| Crystal | Space group | Case | Method | Remark | Result |
|---|---|---|---|---|---|
| tetragonal Ca4As2O(001) with an orthorhombic ZrGe2(010) overlayer | - | - | ML-r2SCAN+rVV10 with HSE06 band edges | this method failed a lab check | Schottky barrier to the conduction band 0.45 eV |
| ZrO2-Lu2O3-Ta2O5 glass (29.7 mol% Lu2O3 and 5.4 mol% Ta2O5, balance ZrO2) | - | - | ML-r²SCAN | a learned potential made the glass | ε_s 19.6 |
| C10H14CoN4O8 | P-1 | - | ML-r2SCAN+rVV10 | - | conduction-band effective mass 8.1 m_0 |
| ScBiSe3 | Pnma | (101) surface plane | ML-RPBE | - | H adsorption energy (RPBE) 0.82 eV |